# Learned estimates of DFT results for real and hypothetical materials (not calculations)

Within ML-DFT (r2SCAN), the neutral zinc vacancy (V_{Zn}) in tetragonal Ca2PtZn4Si3 in P-4m2 (μ_Zn at the Zn-rich limit) is found to have an unrelaxed defect formation energy of 1.1 eV. The neutral nitrogen vacancy (V_{N}) in monoclinic Be4TiN4 in P2/c (μ_N at the N-rich limit) was studied in ML-DFT (r2SCAN), where its unrelaxed defect formation energy equals 4.7 eV. A neutral Sc vacancy in ScAlSb2 in I-42d (Sc-rich) was studied in ML-r2SCAN+rVV10, where its unrelaxed defect formation energy equals 4.0 eV. A neutral O vacancy in SrTiO3 in P-1 (O-rich) was studied in ML-DFT (r2SCAN), where its unrelaxed defect formation energy equals 6 eV. Within ML-DFT (r2SCAN), the neutral neodymium vacancy (V_{Nd}) in orthorhombic Nd2Zn3Al9 in Cmcm (μ_Nd at the Nd-rich limit) is found to have an unrelaxed defect formation energy of 3.3 eV. Within ML-DFT (r2SCAN), the neutral carbon vacancy (V_{C}) in hexagonal RbMg4As6C15 in P63mc (μ_C at the C-rich limit) is found to have an unrelaxed defect formation energy of 3.1 eV. Within ML-DFT (r2SCAN), the neutral barium vacancy (V_{Ba}) in orthorhombic Ba2GdO4 in Pbam (μ_Ba at the Ba-rich limit) is found to have an unrelaxed defect formation energy of 9 eV. A neutral Y vacancy in Y5Sb3S in P63/mcm (Y-rich) was studied in ML-DFT (r2SCAN), where its unrelaxed defect formation energy equals 1.7 eV. Within ML-r2SCAN+rVV10, the neutral tin vacancy (V_{Sn}) in orthorhombic Cu8SnGe3Se12 in Imm2 (μ_Sn at the Sn-rich limit) is found to have an unrelaxed defect formation energy of 2.9 eV. The neutral scandium vacancy (Vac_{Sc}) in orthorhombic ScVB4 in Pbam (μ_Sc at the Sc-rich limit) was studied in ML-DFT (r2SCAN), where its unrelaxed defect formation energy equals 6 eV. Within ML-r2SCAN+rVV10, the neutral selenium vacancy (V_{Se}) in monoclinic TaSe2 in C2/m (μ_Se at the Se-rich limit) is found to have an unrelaxed defect formation energy of 3.2 eV. The neutral cesium vacancy (V_{Cs}) in triclinic Cs3Rb3Ce2Y4S12 in P-1 (μ_Cs at the Cs-rich limit) was studied in ML-r2SCAN+rVV10, where its unrelaxed defect formation energy equals 2.6 eV. Within ML-DFT (r2SCAN), the neutral sulfur vacancy (V_{S}) in rhombohedral AuSCN in R3m (μ_S at the S-rich limit) is found to have an unrelaxed defect formation energy of 2.1 eV. Within ML-DFT (r2SCAN), the neutral oxygen vacancy (V_{O}) in trigonal SrAs2O6 in P-31m (μ_O at the O-rich limit) is found to have an unrelaxed defect formation energy of 4.7 eV. Within ML-DFT (r2SCAN), the neutral nitrogen vacancy (V_{N}) in tetragonal BaCo2N2 in I4/mmm (μ_N at the N-rich limit) is found to have an unrelaxed defect formation energy of 2.6 eV. The neutral germanium vacancy (V_{Ge}) in tetragonal GeRu3 in P-4m2 (μ_Ge at the Ge-rich limit) was studied in ML-DFT (r2SCAN), where its unrelaxed defect formation energy equals 2.5 eV.